{"compound": "SrSbAuS3", "space_group": "P21/m", "method": "ML-r2SCAN", "formation energy per atom [eV atom⁻¹]": -0.90}
{"compound": "ScY3O6", "space_group": "R-3", "method": "ML-r2SCAN", "average linear thermal expansion coefficient at 300 K [ppm/°C]": 6.4}